Surrogate-model predictions

{"formula": "β-Ga2O3", "case": "N on O moving with a neighbouring V_O with charge +3", "xc": "ML-predicted r2SCAN", "energy barrier for diffusion (excluding formation) [eV]": 1.89}
{"formula": "3C-SiC", "case": "one P atom in place of a host C atom and one F atom in place of a host Si atom side by side", "xc": "estimated HSE06", "defect-pair binding energy for F_Si(+1) + P_C(+1) → F_Si–P_C(+2) [eV]": 1.19}
{"formula": "C", "case": "O_i carrying total charge 0, diamond-cubic", "xc": "ML-r2SCAN", "rate-limiting migration barrier [eV]": 4.05}
{"formula": "monoclinic HfO2", "case": "nearest-neighbour pair of interstitial F and La substituting for Hf", "xc": "ML-estimated HSE06", "neutral-state association energy [eV]": 1.79}
{"formula": "α-Al2O3", "case": "Ca at an Al site paired with S at an O site", "xc": "surrogate HSE06", "binding energy (positive if they attract) (Ca_Al(+1) + S_O(+4) → Ca_Al–S_O(+5)) [eV]": 2.97}
{"formula": "wurtzite GaN", "sg": "P63mc", "case": "I on N's site next to interstitial Be", "xc": "surrogate HSE06", "binding energy (positive if they attract) (between neutral defects) [eV]": 0.59}
{"formula": "ZrO2", "case": "As(i) in charge state +3, monoclinic", "xc": "ML-predicted r2SCAN", "migration barrier [eV]": 3.04}
{"formula": "rutile TiO2", "sg": "P42/mnm", "case": "substitutional Mg on the Ti sublattice beside Cu in place of one Ti atom", "xc": "ML-HSE06", "binding energy (positive if they attract) (between neutral defects) [eV]": 0.62}
{"formula": "wurtzite AlN", "case": "S atom occupying a N site beside a N atom occupying an Al site", "xc": "surrogate HSE06", "binding energy (positive if they attract) (N_Al(0) + S_N(+1) → N_Al–S_N(+1)) [eV]": 1.72}
{"formula": "alpha-quartz SiO2", "case": "As_O-Ga_Si complex", "xc": "ML-estimated HSE06", "complex binding energy, As_O(0) + Ga_Si(-1) → As_O–Ga_Si(-1) [eV]": 0.66}
{"formula": "c-Si", "case": "Ti occupying one Si site and substitutional Ga on the Si site side by side", "xc": "surrogate HSE06", "defect-pair binding energy for Ga_Si(-1) + Ti_Si(0) + 2 h⁺ → Ga_Si–Ti_Si(+1) [eV]": 0.42}
{"formula": "In2O3", "case": "Ga_In–V_In complex, q = -3, bixbyite", "xc": "ML-r2SCAN", "diffusion barrier [eV]": 2.14}